Nb₃SI₇ (C2/m)
functional: ML-DFT-r2SCAN
energy separation ΔE to the next valence band: 0.028 eV

CaB₄S₇ (Pmn2₁)
functional: ML-DFT-r2SCAN
energy separation ΔE to the next valence band: 0.000 eV

C₁₀H₈FN₃O₄ (P2₁)
functional: ML-r2SCAN+rVV10
energy separation ΔE to the next valence band: 0.001 eV

Lu₁₀O₁₂(SO₄)₃ (C2)
functional: ML-DFT-r2SCAN
energy separation ΔE to the next valence band: 0.005 eV

Bi₂LiSe₃ (P-1)
functional: ML-r2SCAN+rVV10
energy separation ΔE to the next valence band: 0.466 eV

MgTiF₆ (Fm-3m)
functional: ML-DFT-r2SCAN
energy separation ΔE to the next valence band: 0.003 eV

CsCd₄P₃ (R-3m)
functional: ML-r2SCAN+rVV10
energy separation ΔE to the next valence band: 0.000 eV

CsK₂Ge₉ (P1)
functional: ML-DFT-r2SCAN
energy separation ΔE to the next valence band: 0.355 eV

MgTiPd2As2 (I-42d)
functional: ML-DFT-r2SCAN
energy separation ΔE to the next valence band: 0.006 eV

NaLi2V3H6O12 (P-1)
functional: ML-DFT-r2SCAN
energy separation ΔE to the next valence band: 0.009 eV

LaO(NO3) (Pcca)
functional: ML-r2SCAN+rVV10
energy separation ΔE to the next valence band: 0.000 eV

HgBe₄S₅ (I-4)
functional: ML-r2SCAN+rVV10
energy separation ΔE to the next valence band: 0.012 eV

K₂LiBe₂As₃ (I4/mmm)
functional: ML-r2SCAN+rVV10
energy separation ΔE to the next valence band: 0.032 eV

KVS₄ (C2/c)
functional: ML-r2SCAN+rVV10
energy separation ΔE to the next valence band: 0.091 eV

Mg3Ga3SiN6 (P-1)
functional: ML-DFT-r2SCAN
energy separation ΔE to the next valence band: 1.250 eV

LaAsV₂S₈ (P-1)
functional: ML-DFT-r2SCAN
energy separation ΔE to the next valence band: 0.149 eV

Cs₄K₂Re₂Ag₂O₁₁ (Ima2)
functional: ML-DFT-r2SCAN
energy separation ΔE to the next valence band: 0.004 eV

Sc₃Ge₂SbTe₈ (C2/m)
functional: ML-r2SCAN+rVV10
energy separation ΔE to the next valence band: 0.242 eV

Sr₂ScGaS₅ (Cmc2₁)
functional: ML-r2SCAN+rVV10
energy separation ΔE to the next valence band: 0.002 eV

MgC4Pt4H2Se6 (Pbcn)
functional: ML-r2SCAN+rVV10
energy separation ΔE to the next valence band: 0.008 eV

RbPbVS₄ (P2₁/m)
functional: ML-r2SCAN+rVV10
energy separation ΔE to the next valence band: 0.013 eV

C₈H₆ClBr (P1)
functional: ML-r2SCAN+rVV10
energy separation ΔE to the next valence band: 0.076 eV

Ge₁₀H₈F₃NO₃S (P2₁)
functional: ML-r2SCAN+rVV10
energy separation ΔE to the next valence band: 0.016 eV

RbTlSr₂I₆ (R3)
functional: ML-r2SCAN+rVV10
energy separation ΔE to the next valence band: 0.319 eV